Estimates for ideal, clean interfaces

ML-predicted r²SCAN+rVV10 gives an Ir(110) (Fm-3m)/FeRh(110) (Pm-3m) junction a W_sep of 5.23 J m-2.

ML-predicted r²SCAN+rVV10 gives a TiH2(101) (I4/mmm)/Ca2SiO4(110) (Pnma) junction (remark: this method failed a lab check: work of separation) a W_sep of 0.29 J m-2.

ML-predicted r²SCAN+rVV10 predicts that an Y5Si3(10-10) (P6_3/mcm)/Cu(110) (Fm-3m) junction has a W_sep of 3.09 J m-2.

ML-predicted r²SCAN+rVV10 predicts that a HfSi(110) (Pnma)/TlCl(110) (Pm-3m) junction (remark: this method failed a lab check: work of separation) has a W_sep of 1.18 J m-2.